# Predictions of a model fitted to DFT for possibly hypothetical materials (not simulated directly)

ML-r2SCAN+rVV10 with HSE06 band edges predicts that Fm-3m NaCl (100) deposited on P6_3mc CdSe (11-20) has a ΔE_v (film relative to the substrate) of -2.17 eV.
ML-r2SCAN+rVV10 with HSE06 band edges gives C2/c Y2GeO5 (20-1) deposited on P2_1/m ZrSe3 (001) a ΔE_v (film relative to the substrate) of -1.52 eV.
ML-r2SCAN+rVV10 with HSE06 band edges predicts that P2_1/c La2SiO5 (100) deposited on P4_2/mnm SnO2 (100), fit 2 has a ΔE_v (film relative to the substrate) of 1.04 eV.
ML-r2SCAN+rVV10 with HSE06 band edges gives R-3c PrAlO3(10-11) on R3m InGaZnO4(11-20) (remark: 4f levels left out) a ΔE_v (film relative to the substrate) of -0.50 eV.
ML-r2SCAN+rVV10 with HSE06 band edges predicts that R-3m Sr2NBr (0001) deposited on Pmmn CrSBr (001) has a ΔE_v (film relative to the substrate) of 0.71 eV.
ML-r2SCAN+rVV10 with HSE06 band edges gives P4/mbm RbAlF4 (001) deposited on Pnma BaSi2O5 (100) a ΔE_v (film relative to the substrate) of -2.03 eV.
ML-r2SCAN+rVV10 with HSE06 band edges gives R-3m RbHoO2(10-11) on R-3m Ba3V2O8(01-12) (remark: 4f levels left out) a ΔE_v (film relative to the substrate) of 1.20 eV.
ML-r2SCAN+rVV10 with HSE06 band edges predicts that Fd-3m MgAl2O4 (111) deposited on Fd-3m C (100) has a ΔE_v (film relative to the substrate) of -2.09 eV.
ML-r2SCAN+rVV10 with HSE06 band edges predicts that P4/ncc Sr3SiO5 (101) deposited on P4_2/nmc ZrO2 (101) has a ΔE_v (film relative to the substrate) of 0.81 eV.
ML-r2SCAN+rVV10 with HSE06 band edges gives P2_1/m Zn3Mo2O9 (10-2) deposited on F-43m InP (110) a ΔE_v (film relative to the substrate) of -2.09 eV.
ML-r2SCAN+rVV10 with HSE06 band edges gives Pm-3m Sr3BiN(110) on R-3m RbTmS2(0001) (remark: 4f levels left out) a ΔE_v (film relative to the substrate) of 2.40 eV.
ML-r2SCAN+rVV10 with HSE06 band edges gives P6_3mc AlN (10-10) deposited on I4/mcm RbN3 (001) a ΔE_v (film relative to the substrate) of 0.62 eV.
ML-r2SCAN+rVV10 with HSE06 band edges predicts that Pnma Sr2Ge (001) deposited on Amm2 BaTiO3 (100) has a ΔE_v (film relative to the substrate) of 3.40 eV.
ML-r2SCAN+rVV10 with HSE06 band edges gives P63mc CdS(11-20) on Pnma Sb2S3(101) a ΔE_v (film relative to the substrate) of -0.39 eV.
ML-r2SCAN+rVV10 with HSE06 band edges predicts that F-43m ZnSe (110) deposited on P4/nmm NaMgAs (101) has a ΔE_v (film relative to the substrate) of -1.11 eV.
ML-r2SCAN+rVV10 with HSE06 band edges gives P-3m1 MgBr2(0001) on R-3m KYS2(0001) a ΔE_v (film relative to the substrate) of -5.10 eV.
ML-r2SCAN+rVV10 with HSE06 band edges gives R-3m KLuS2 (10-14) deposited on I-42d AgInS2 (103), fit 3 a ΔE_v (film relative to the substrate) of -0.28 eV.
ML-r2SCAN+rVV10 with HSE06 band edges gives Imm2 SrSi6N8 (110) deposited on P3_121 BaZnO2 (10-12), fit 2 a ΔE_v (film relative to the substrate) of 0.75 eV.
ML-r2SCAN+rVV10 with HSE06 band edges predicts that I-42d AgInSe2(110) on Fd-3m C(100), fit 2 has a ΔE_v (film relative to the substrate) of 0.19 eV.
ML-r2SCAN+rVV10 with HSE06 band edges gives F-43m CdTe (110) deposited on Ibam Na3AgO2 (001) a ΔE_v (film relative to the substrate) of -0.54 eV.
ML-r2SCAN+rVV10 with HSE06 band edges predicts that F-43m YNiSb (100) deposited on I-42d CuAlO2 (001) has a ΔE_v (film relative to the substrate) of 1.55 eV.
ML-r2SCAN+rVV10 with HSE06 band edges gives I-42d AgInS2 (110) deposited on Fddd Ag2SO4 (011) a ΔE_v (film relative to the substrate) of 1.06 eV.
ML-r2SCAN+rVV10 with HSE06 band edges predicts that Pm-3m KMgF3 (100) deposited on P4_2/nmc ZrO2 (001), fit 2 has a ΔE_v (film relative to the substrate) of -1.27 eV.
ML-r2SCAN+rVV10 with HSE06 band edges predicts that P-31m CaSb2O6(10-12) on P-4m2 Si3Ge(112) [diamond structure (110)] has a ΔE_v (film relative to the substrate) of -4.08 eV.